Neural-network predictions (not first-principles results):

SnAsSe in Pnma, at 300 K; ML-r2SCAN+rVV10; lattice thermal conductivity 2.5 W/(m K)